Output of a DFT surrogate for materials that may not exist (not calculations).

Calculations on a Mg2La contact on ZnO (000-1) with ML-r2SCAN with HSE06 band edges (remark: this method failed a lab check) yield an electron barrier of -0.16 eV.

Calculations on a K contact on β-Ga2O3 (001) with ML-r2SCAN with HSE06 band edges (remark: this method failed a lab check) yield an electron barrier of 0.02 eV.

With ML-r2SCAN with HSE06 band edges, we obtain for Os on 3C-SiC(110) (remark: this method failed a lab check) an electron barrier of 0.68 eV.

With ML-r2SCAN with HSE06 band edges, we obtain for TiCr2 on c-BN(110) (remark: this method failed a lab check) an electron barrier of 3.14 eV.